# Properties predicted by machine learning for possibly hypothetical materials

ML-DFT (r2SCAN) gives CuAgF6 in P-1 a hole mass of 2.68 m_e.

ML-r2SCAN+rVV10 predicts that Cs24BaCd7Cl40 in P-1, no. 2 has a hole mass of 15.8 m_e.

ML-r2SCAN+U gives Pb2Mn2O5 in Pnma a hole mass of 2.05 m_e.

ML-DFT (r2SCAN) predicts that CsKGaF5 in Pbam has a hole mass of 19.7 m_e.

ML-DFT (r2SCAN) gives ThHf2S6 in P-31m, no. 162 a hole mass of 0.85 m_e.

ML-r2SCAN+rVV10 predicts that RbHC5O4S2 in P21/c, no. 14 has a hole mass of 4.8 m_e.

ML-DFT (r2SCAN) predicts that LaBiO2S in P3m1, no. 156 has a hole mass of 1.36 m_e.

ML-r2SCAN+U gives LiUV4O13 in P-1 a hole mass of 21.2 m_e.

ML-r2SCAN+rVV10 predicts that SrMgSbI in R-3m, no. 166 has a hole mass of 1.10 m_e.

ML-r2SCAN+rVV10 gives Na3(NO3)(LaO4)·H2O in P21/m, no. 11 a hole mass of 13.6 m_e.

ML-DFT (r2SCAN) gives NaBaAgSiO4 in P212121, no. 19 a hole mass of 2.77 m_e.

ML-r2SCAN+rVV10 predicts that Cs4K2HfTe3S6 in Cmcm, no. 63 has a hole mass of 1.33 m_e.

ML-r2SCAN+rVV10 predicts that Tl5GaCl8 in F-43m, no. 216 has a hole mass of 2.33 m_e.

ML-r2SCAN+rVV10 gives C4H12Cl4Mn2Ge in P21/c, no. 14 a hole mass of 12.3 m_e.

ML-r2SCAN+rVV10 gives La3ScTe6 in Cmme, no. 67 a hole mass of 0.47 m_e.

ML-r2SCAN+U gives Ca2AlCrO5 in Cm a hole mass of 4.1 m_e.